Surrogate-model predictions

Within surrogate r²SCAN, Ga interstitial migration in ZnTe (singly negative) is found to have a migration barrier of 0.87 eV.
Fe interstitial migration in monoclinic HfZrO₄ in Pc (ordered ferroelectric, net charge 0) was studied in estimated HSE, where its migration barrier equals 1.12 eV.
Fe interstitial migration in cubic Y₃Al₅O₁₂ in Ia3̄d (garnet, singly positive) was studied in ML-estimated HSE, where its migration barrier equals 0.49 eV.
The W–vacancy pair moving on the Ru sublattice in Ru was studied in surrogate r²SCAN, where its migration barrier equals 2.43 eV.
Ta interstitial migration in monoclinic Al₂O₃ in C2/m (θ-phase, singly positive) was studied in ML-r²SCAN, where its migration barrier equals 0.95 eV.
Se interstitial migration in Si (singly positive) was studied in estimated r²SCAN, where its migration barrier equals 1.42 eV.
Pt interstitial migration in cubic BAs in F4̄3m (zinc-blende, net charge 0) was studied in ML-r²SCAN, where its migration barrier equals 1.21 eV.
The Au–vacancy pair moving on the C sublattice in cubic C in Fd3̄m (diamond-cubic, singly negative) was studied in ML-r²SCAN, where its migration barrier equals 9.74 eV.
Within estimated HSE, the N–vacancy pair moving on the F sublattice in cubic CaF₂ in Fm3̄m (fluorite-type, singly negative) is found to have a migration barrier of 1.31 eV.
Pt interstitial migration in MgO (net charge 0) was studied in surrogate r²SCAN, where its migration barrier equals 0.75 eV.
Hf interstitial migration in hexagonal BeO in P6₃mc (wurtzite, net charge +4) was studied in ML-estimated r²SCAN, where its migration barrier equals 3.03 eV.
Within surrogate r²SCAN, Hf interstitial migration in Ge (net charge +4) is found to have a migration barrier of 1.29 eV.
Fe migration by the interstitial mechanism in SnO in P4/nmm (tetragonal, charge 0) was studied in ML-estimated HSE, where its migration barrier equals 0.67 eV.
Within ML-estimated r²SCAN, Y migration by the vacancy mechanism in GaP in F-43m (zinc-blende, on Ga's site, paired with a vacancy of Ga, charge -3) is found to have a migration barrier of 2.3 eV.
Within estimated HSE, Pt interstitial migration in AlN (doubly positive) is found to have a migration barrier of 1.75 eV.
Mg migration by the interstitial mechanism in SiC in F-43m (3C, charge +2) was studied in ML-HSE, where its migration barrier equals 2.44 eV.
Within estimated r²SCAN, Mn migration by the interstitial mechanism in TiO2 in P42/mnm (rutile, charge +4) is found to have a migration barrier of 1.22 eV.
Vanadium interstitial migration in cubic Sc₂O₃ in Ia3̄ (bixbyite, triply positive) was studied in estimated r²SCAN, where its migration barrier equals 1.9 eV.
Within estimated r²SCAN, the Na–vacancy pair moving on the Ni sublattice in Ni is found to have a migration barrier of 1.49 eV.
Within surrogate HSE, Br migration by the interstitial mechanism in GaSb in F-43m (zinc-blende, charge +1) is found to have a migration barrier of 1.13 eV.
Within ML-predicted HSE, C interstitial migration in cubic In₂O₃ in Ia3̄ (bixbyite, doubly positive) is found to have a migration barrier of 1.78 eV.
S interstitial migration in GaAs (doubly negative) was studied in estimated r²SCAN, where its migration barrier equals 1.09 eV.
Mo migration by the interstitial mechanism in SrTiO3 in I4/mcm (tetragonal, charge +2) was studied in ML-predicted r²SCAN, where its migration barrier equals 1.69 eV.
Pt migration by the interstitial mechanism in YF3 in Pnma (orthorhombic, charge +2) was studied in surrogate HSE, where its migration barrier equals 2.01 eV.